Approximate values: calculated results with some random noise added.

Estimated (5+/4+) defect level above the top of the valence band for the nitrogen-silicon pair (N_O–Si_Sc) in cubic Sc2O3 (approximate PBE0): about 1.3 eV.
Applied to the sodium-fluorine pair (Na_Ca–F_i) in CaF2 (Fm-3m), approximate HSE gives the (0/-) defect level above the top of the valence band as about 1.8 eV.
At the approximate PBE0 level, the (2-/4-) defect level above the top of the valence band for Ge on Al's site next to a vacancy of Al in alpha-Al2O3 (R-3c) (remark: Ge_Al–v_Al(-4) may not be converged; Ge_Al–v_Al can rearrange into a lower defect) is about 7.20 eV.
In this work, the (2+/0) defect level above the top of the valence band for F on O's site next to interstitial H in MgO (Fm-3m) at the approximate r²SCAN level is 2.66 eV.
Modelling F on O's site next to Y on Hf's site in HfSiO4 (I41/amd) (remark: the host may rearrange around F_O–Y_Hf(-2)) with approximate r²SCAN, one finds that the (0/2-) defect level above the top of the valence band is 4.69 eV.
The predicted (5+/3+) defect level above the top of the valence band for the sulfur-silicon pair (S_O–Si_Ga) in monoclinic Ga2O3 (remark: S_O–Si_Ga(+5) has rearranged away from the named sites; S_O–Si_Ga(+5) may not be converged; the host may rearrange around S_O–Si_Ga(+5)), using approximate HSE, is 0.52 eV.
Entry for the vacancy-vacancy pair (Vac_In–Vac_O) in InGaZnO4 (P2/m, ordered mixed crystal) (remark: the host may rearrange around v_In–v_O(+2); a lower state of v_In–v_O(+2) may be missing): approximate r²SCAN (2+/0) defect level above the top of the valence band = about -0.33 eV.
Approximate PBE0 puts the (2-/4-) defect level above the top of the valence band for F on O's site next to interstitial N in monoclinic HfO2 (P21/c) (remark: F_O–N_i(-2) can rearrange into a lower defect; F_O–N_i can rearrange into a lower defect; at or just beyond a band edge in HSE06) at about 6.2 eV.
Approximate HSE | aluminum-site zinc in AlN | (+/0) defect level above the top of the valence band | about 0.0 eV
This section concerns the silicon-zirconium pair (Si_Al–Zr_Al) in corundum (Al2O3), whose (2+/0) defect level above the top of the valence band in approximate PBE0 is 5.13 eV.
Method: approximate HSE; property: (0/-) defect level above the top of the valence band; structure: the phosphorus-vacancy pair (P_Si–Vac_Si) in β-Si3N4 (remark: the host may rearrange around P_Si–v_Si(0); the host may rearrange around P_Si–v_Si(-1); P_Si–v_Si can rearrange into a lower defect); value: 1.0 eV.
Evaluating the (+/0) defect level above the top of the valence band for the titanium-vacancy pair (Ti_Si–Vac_N) in beta-Si3N4 (P6_3/m) with approximate r²SCAN gives about 0.8 eV.
For reference, the approximate r²SCAN (2-/3-) defect level above the top of the valence band for the carbon-titanium pair (C_O–Ti_Zr) in monoclinic ZrO2 (remark: some electrons of C_O–Ti_Zr(-3) may be the host's own) is about 4.47 eV.
Approximate r²SCAN | the barium-copper pair (Ba_Hf–Cu_i) in monoclinic HfO2 | (+/0) defect level above the top of the valence band | 0.17 eV
In the case of the carbon-nitrogen pair (C_O–N_O) in alpha-Al2O3 (R-3c) (remark: C_O–N_O(+5) may not be converged; the host may rearrange around C_O–N_O(+3)), the (5+/3+) defect level above the top of the valence band from approximate r²SCAN is 0.59 eV.
